# Neural-network predictions for known or invented materials

[ML-r2SCAN meta-GGA] BBaLiO3 (P2_1/c): vibrational free energy (600 K) = -28 meV/atom
[ML-r2SCAN meta-GGA] Gd6Hf6Te2Se15S4 (P4/m): vibrational free energy (600 K) = -187 meV/atom
[ML-r2SCAN meta-GGA] YCu2B2 (I4/mmm): vibrational free energy (600 K) = -70 meV/atom
[ML-r2SCAN meta-GGA] KO5Sr2Ta (Immm): vibrational free energy (600 K) = -91 meV/atom